ML-DFT (r2SCAN) predicts that La12Y12Ni2Ge7C6 (P3m1) has an ω_p of 1.22 eV.

ML-DFT (r2SCAN) predicts that Ir₅Ti₄Zr (P4/mmm) has an ω_p of 4.49 eV.

ML-DFT (r2SCAN) gives Rh₂Ni₂Co₃ (C2/m) an ω_p of 5.16 eV.

ML-DFT (r2SCAN) gives AgGaCa₂Sb₃ (P-6) an ω_p of 2.67 eV.

ML-DFT (r2SCAN) gives OsNi₆Mo (P4/mmm) an ω_p of 3.64 eV.

ML-DFT (r2SCAN) gives Au₃Ni₄Cu₂Zn₃ (Cm) an ω_p of 5.16 eV.

an ML model of the bands' velocities (r2SCAN, with PBEsol's spin-orbit correction) gives GaHf₃N (Cmcm) a r2SCAN plasma frequency of 3.95 eV.

ML-DFT (r2SCAN) predicts that VCu₄Y₂Ge₃ (P-4m2) has an ω_p of 2.19 eV.

ML-DFT (r2SCAN) gives VY₄Se₃ (Cmmm) an ω_p of 2.02 eV.

ML-DFT (r2SCAN) predicts that Sn₂Sc₅Sb (Pbam) has an ω_p of 1.83 eV.

ML-DFT (r2SCAN) gives Ru₁₁Nb₅ (Pm) an ω_p of 3.77 eV.

ML-DFT (r2SCAN) gives Ir₈O₅ (R-3m) an ω_p of 4.03 eV.

ML-DFT (r2SCAN) gives NiPt3Ge2 (Ibam) an ω_p of 2.97 eV.

ML-DFT (r2SCAN) gives Ca2Ag2Ge (C2/c) an ω_p of 1.87 eV.

ML-DFT (r2SCAN) gives LaPt4Zn (Cmmm) an ω_p of 4.47 eV.

ML-DFT (r2SCAN) predicts that Zr₅Sc₄ (P6/mmm) has an ω_p of 2.46 eV.

ML-DFT (r2SCAN) predicts that CuPt₂Hf (Pmmn) has an ω_p of 5.04 eV.

ML-DFT (r2SCAN) gives Cu₂NiAl (R3m) an ω_p of 7.15 eV.

ML-DFT (r2SCAN) gives MgCoFe₄ (P4/mmm) an ω_p of 5.29 eV.

ML-DFT (r2SCAN) gives AlTb₃C₃ (Pmma) an ω_p of 3.18 eV.

ML-DFT (r2SCAN) predicts that Pd3Au2Sn (Cmmm) has an ω_p of 5.33 eV.

ML-DFT (r2SCAN) predicts that Ti₆Nb₃Cu₃TePt₈ (P4mm) has an ω_p of 3.33 eV.

ML-DFT (r2SCAN) predicts that WSnPd₃ (P2₁/m) has an ω_p of 3.61 eV.

ML-r2SCAN+rVV10, from the Fermi surface predicts that Mo₆SrTe₈ (R-3) has a ⟨ω_p⟩ of 1.14 eV.